Surrogate-model predictions

Q: What does estimated r²SCAN+rVV10 give for Sc3InN (110)/TiAl (101)?
A: The work of separation is 2.1 J/m².

Q: What does estimated r²SCAN+rVV10 give for hexagonal La (0001)/Nb3Sn (111)?
A: The work of separation is 2.7 J/m².

Q: What does estimated r²SCAN+rVV10 give for Im-3m W(110) on P42/mnm MgH2(100) (remark: this method failed a lab check: work of separation)?
A: The work of separation is 2.4 J/m².

Q: What does estimated r²SCAN+rVV10 give for Pa (110)/NiSb (10-10)?
A: The work of separation is 2.9 J/m².

Task: estimate the estimated r²SCAN+rVV10 result for ZrGe2 (010)/V2AlC (10-10).
Answer: work of separation 2.1 J/m²

Task: estimate the estimated r²SCAN+rVV10 result for cubic La2O3 (110)/SrHfO3 (001).
Answer: work of separation 1.6 J/m²

Q: What does estimated r²SCAN+rVV10 give for monoclinic MoO2 (10-1)/Ti5Te4 (100)?
A: The work of separation is 1.7 J/m².

Q: What does estimated r²SCAN+rVV10 give for Zr (10-11)/TiH2 (112)?
A: The work of separation is 2.8 J/m².

Task: estimate the estimated r²SCAN+rVV10 result for Sr2NI (11-20)/CaF2 (111).
Answer: work of separation 0.4 J/m²

Task: estimate the estimated r²SCAN+rVV10 result for Si2N2O (110)/MgPdF6 (01-12).
Answer: work of separation 1.5 J/m²

Task: estimate the estimated r²SCAN+rVV10 result for Co2AlSi2 (01-11)/CuS2 (100).
Answer: work of separation 1.5 J/m²

Task: estimate the estimated r²SCAN+rVV10 result for Cu2ZnSnS4 (100)/cubic PbTiO3 (100).
Answer: work of separation 0.4 J/m²

Q: What does estimated r²SCAN+rVV10 give for ThTe (111)/Pt5Se4 (001)?
A: The work of separation is 3 J/m².

Q: What does estimated r²SCAN+rVV10 give for YZn (100)/InGaP2 (001) [zincblende (100)] (remark: this method failed a lab check: work of separation)?
A: The work of separation is 2.7 J/m².

Q: What does estimated r²SCAN+rVV10 give for Pm-3m ScPt(110) on P213 PdGa(110)?
A: The work of separation is 2.7 J/m².

Q: What does estimated r²SCAN+rVV10 give for TiN (001) deposited on C49-structured ZrSi2 (001) (remark: this method has passed no lab check, and failed one on pairs that react)?
A: The work of separation is 1.8 J/m².

Task: estimate the estimated r²SCAN+rVV10 result for LaInO3 (100)/WSe2 (0001).
Answer: work of separation 0.4 J/m²

Q: What does estimated r²SCAN+rVV10 give for TaSe3 (10-1)/ZrRu (100)?
A: The work of separation is 2.7 J/m².

Task: estimate the estimated r²SCAN+rVV10 result for ZrRu (100)/HgIn (10-14).
Answer: work of separation 3.2 J/m²

Q: What does estimated r²SCAN+rVV10 give for VTc (110)/Ru2Si (010)?
A: The work of separation is 5.8 J/m².

Task: estimate the estimated r²SCAN+rVV10 result for BeF2 (10-10)/ZnTiO3 (0001).
Answer: work of separation 1.1 J/m²

Q: What does estimated r²SCAN+rVV10 give for CoGe2 (110)/TaB2 (10-11)?
A: The work of separation is 2.8 J/m².

Task: estimate the estimated r²SCAN+rVV10 result for LaMg (111)/In (101).
Answer: work of separation 1.9 J/m²

Task: estimate the estimated r²SCAN+rVV10 result for Ag (111) deposited on Y-ended aluminium diboride-structured YB2 (0001) (remark: this method has passed no lab check, and failed one on pairs that react).
Answer: work of separation 2.3 J/m²